Estimated by a model fitted to DFT

HfO2 (space group Pca21), Mo in place of one Hf atom next to substitutional Y on the Hf sublattice by ML-HSE06 => binding energy for Mo_Hf(-4) + Y_Hf(-1) → Mo_Hf–Y_Hf(-5) -0.39 eV
β-SiC, nearest-neighbour pair of a single Cl interstitial and Sb occupying one Si site by ML-predicted HSE06 => Fermi-level-dependent binding energy at mid-gap -0.57 eV